About these data: all values are estimated by a machine-learned model of the named method and are neither calculated nor measured. Some random noise has been added.

For one Fe atom in an interstitial position located at the SiGe(110)/NbGe<sub>2</sub> (CrSi2 type) boundary (remark: an idealized interface), the segregation energy (energy change on moving the dopant from inside the semiconductor to its most stable interface site) at the ML-r2SCAN meta-GGA level of theory is -2.4 eV.
Within the ML-r2SCAN meta-GGA approximation, the dopant segregation energy (positive if the dopant prefers the semiconductor interior to every interface site) for the vanadium interstitial at the interface of SiGe(110) with an overlayer of Gd (remark: an idealized interface) takes the value about -2.99 eV.
With the ML-r2SCAN meta-GGA functional, the interfacial dopant segregation energy for Nb at an interstitial site at the plane of contact between PtAl<sub>2</sub> and Si(110) (remark: an idealized interface) works out to -2.3 eV.
If ML-r2SCAN meta-GGA is used for As at a site normally held by Ge at the interface between a-Zr<sub>0.8</sub>Sc<sub>0.2</sub>O<sub>1.9</sub> and Ge(001) (remark: an idealized interface; a learned potential made the glass), the resulting segregation energy (final minus initial energy as the dopant leaves the semiconductor interior for the best interface site) is -0.43 eV.
Our ML-r2SCAN meta-GGA estimate of the segregation energy per atom (most stable interface position minus a position inside the semiconductor) for S substituting for Si at the plane of contact between V and SiGe(110) (remark: an idealized interface) is -3.27 eV.
For interstitial N at the buried interface of V-covered Si(110) (remark: an idealized interface), the ML-r2SCAN meta-GGA segregation energy (energy change on moving the dopant from inside the semiconductor to its most stable interface site) is -1.8 eV.
